A fitted model's guesses for materials that may not exist (not calculations)

[ML-r²SCAN, quasi-harmonic to first order] SrCaGa₄O₈ (Pnma): r2SCAN-calculated average linear thermal expansivity at room temperature = 8.5 ppm/K
[ML-r2SCAN] CaCdB4Pb2O12 (P-421m): mean linear CTE at room temperature = 5.7 ppm/K
[ML-r2SCAN] YInTe2 (R-3m): mean linear CTE at room temperature = 18.9 ppm/K
[ML-r²SCAN+rVV10, quasi-harmonic to first order] Ag₂CdSiTe₄ (I4̄2m): r2SCAN-calculated average linear thermal expansivity at room temperature = 6.2 ppm/K
[ML-r2SCAN] CoGa₃ (P6₃/mmc): mean linear CTE at room temperature = 15.0 ppm/K
[ML-r²SCAN, quasi-harmonic to first order] Mg₄Be₃Sn₃O₁₃ (P4̄3n): r2SCAN-calculated average linear thermal expansivity at room temperature = 4.2 ppm/K
[ML-r2SCAN] LuOH (R3̄m): mean linear CTE at room temperature = 9.6 ppm/K
[ML-r²SCAN, quasi-harmonic to first order] CrSrO₄ (I4₁/amd): r2SCAN-calculated average linear thermal expansivity at room temperature = 8.1 ppm/K
[ML-r²SCAN, quasi-harmonic to first order] Ta3Au (Pm-3n): r2SCAN-calculated average linear thermal expansivity at room temperature = 6.8 ppm/K
[ML-r²SCAN, quasi-harmonic to first order] RaPo (Pm3̄m): r2SCAN-calculated average linear thermal expansivity at room temperature = 21.5 ppm/K
[ML-r²SCAN, quasi-harmonic to first order] Li₃In₂Hf₄ (P6₃/mmc): r2SCAN-calculated average linear thermal expansivity at room temperature = 12.3 ppm/K
[ML-r²SCAN, quasi-harmonic to first order] Ta₆In₂C (P4/mmm): r2SCAN-calculated average linear thermal expansivity at room temperature = 6.5 ppm/K
[ML-r²SCAN, quasi-harmonic to first order] Sr₂Ni₂In (P6₃/mmc): r2SCAN-calculated average linear thermal expansivity at room temperature = 16.4 ppm/K
[ML-r²SCAN, quasi-harmonic to first order] Hf₃Mg₄GeIr₄Pt₄ (P4mm): r2SCAN-calculated average linear thermal expansivity at room temperature = 9.5 ppm/K
[ML-r²SCAN+rVV10, quasi-harmonic to first order] Na₃Bi (Fm3̄m): r2SCAN-calculated average linear thermal expansivity at room temperature = 40.9 ppm/K
[ML-r2SCAN] Al3CuMo3Ir2 (P3): mean linear CTE at room temperature = 7.0 ppm/K
[ML-r²SCAN, quasi-harmonic to first order] ZrTiNi₂Sn₂ (Pm): r2SCAN-calculated average linear thermal expansivity at room temperature = 8.3 ppm/K
[ML-r²SCAN, quasi-harmonic to first order] SmPdSb₂ (P4/nmm): r2SCAN-calculated average linear thermal expansivity at room temperature = 14.8 ppm/K
[ML-r²SCAN, quasi-harmonic to first order] Tm₆Cu₁₆Zr₇ (Fm3̄m): r2SCAN-calculated average linear thermal expansivity at room temperature = 11.0 ppm/K
[ML-r2SCAN] Ti₃TaN₄ (Pm3̄m): mean linear CTE at room temperature = 7.7 ppm/K
[ML-r²SCAN+U] Ni₃WO₆ (R3): mean linear CTE at room temperature = 7.7 ppm/K
[ML-r²SCAN, quasi-harmonic to first order] Pa₄TaBa₄ (I4/m): r2SCAN-calculated average linear thermal expansivity at room temperature = 14.1 ppm/K
[ML-r²SCAN, quasi-harmonic to first order] La7Mo7PtCSe14 (P4/mmm): r2SCAN-calculated average linear thermal expansivity at room temperature = 10.1 ppm/K
[ML-r2SCAN] PaRu₂Ga (P4/mmm): mean linear CTE at room temperature = 10.1 ppm/K
[ML-r²SCAN, quasi-harmonic to first order] HfPdCu₂ (P1): r2SCAN-calculated average linear thermal expansivity at room temperature = 12.0 ppm/K
[ML-r²SCAN, quasi-harmonic to first order] Sr4Mg3Zn5N8 (P3m1): r2SCAN-calculated average linear thermal expansivity at room temperature = 11.4 ppm/K
[ML-r²SCAN, quasi-harmonic to first order] Sc₉AlCo₄Cu₂Pd₄ (Fm3̄m): r2SCAN-calculated average linear thermal expansivity at room temperature = 11.9 ppm/K
[ML-r²SCAN, quasi-harmonic to first order] MoReB (Fmmm): r2SCAN-calculated average linear thermal expansivity at room temperature = 5.5 ppm/K
[ML-r²SCAN+U] MoO(SO4) (P-1): mean linear CTE at room temperature = 9.1 ppm/K
[ML-r²SCAN, quasi-harmonic to first order] Y₃Co₁₃B₂ (P6/mmm): r2SCAN-calculated average linear thermal expansivity at room temperature = 11.7 ppm/K
[ML-r²SCAN, quasi-harmonic to first order] Ti₅CuSn₃ (P6₃/mcm): r2SCAN-calculated average linear thermal expansivity at room temperature = 10.3 ppm/K
[ML-r²SCAN, quasi-harmonic to first order] Cr3N (Pnma): r2SCAN-calculated average linear thermal expansivity at room temperature = 9.7 ppm/K